1. SnNb4Te8 (C2/m): ML-r2SCAN+rVV10 unscreened plasma energy (minimum over polarisation directions) 1.0 eV
2. AuZn3 (Pm-3m): ML-r2SCAN max. phonon frequency 189 cm^-1
3. Mo2MnSn2 (Immm): ML-r2SCAN visible transmittance T_vis at a film thickness of 10 nm 21 %
4. CoBeSe2 (P-4m2): ML-r2SCAN+rVV10 d ln μ/d ln V of the magnetic moment μ 0.3
5. calcium bromide (P-3m1): ML-HSE06+D3 volume 31 A^3/atom
6. K3NaZnH6 (P2_1): ML-r2SCAN hole effective mass along the c axis 2.8 mₑ
7. Sr3Fe2Ru (C2/c): ML-r2SCAN+rVV10 maximum plasma frequency 2.3 eV
8. Mg8ZnGa2 (C2/m): ML-r2SCAN interband contribution to ε_2 at 0.5 eV 67
9. Mg2Mn2B2C (C2/m): ML-r2SCAN ħω_p,min 1.6 eV
10. Rb3AgO2 (R3m): ML-r2SCAN highest zone-centre LO frequency 543 cm^-1
11. SrYPt2B2 (P-3m1): ML-r2SCAN average imaginary part of the interband relative permittivity (800–2500 nm) 20
12. BiTiCu2 (P4/nmm): ML-r2SCAN interband contribution to ε_2 at 3 eV 16
13. Be2RuSF5 (Pnma): ML-r2SCAN+rVV10 shifted to the HSE06 gap n_c(589 nm) 1.9
14. Ca2SnGeP4 (I-4): ML-r2SCAN m* of holes parallel to the (001) plane 0.8 mₑ
15. YScNiPd (F-43m): ML-r2SCAN estimated SOC-corrected band gap 0.0 eV
16. Ho3CoO6 (Cmc2_1): ML-r2SCAN+rVV10 hole density-of-states effective mass 6 mₑ
17. Im-3m Na(110) on Cmmm BiTi8O7(010): ML-r2SCAN+rVV10 work function difference (Na minus BiTi8O7) -0.4 eV
18. Cr7Cu2Tl3 (Fmmm): ML-r2SCAN DOS at the Fermi level 0.37 per eV per atom
19. MgZnTe2 (R3m): ML-r2SCAN with spin–orbit coupling spin-splitting energy ΔE (VB) 0.0 meV
20. Ta4WSi (P4/mcc): ML-r2SCAN total density of states (TDOS) at E_F 0.55 per eV per atom
21. CdUS6 (Pc): ML-r2SCAN+U saturation magnetisation μ_0M_s 0.10 T
22. SeC4O4 (Ibam): ML-r2SCAN+rVV10 and r2SCAN average longitudinal optical (LO) phonon energy 50 meV
23. Ti4Re3TeRhC4 (P-1): ML-r2SCAN interband contribution to ε_2 at 1.5 eV 26
24. MoPt2Si3/O-terminated diamond(001): ML-r2SCAN with HSE06 band edges (remark: this method failed a lab check) p-type barrier height 2.4 eV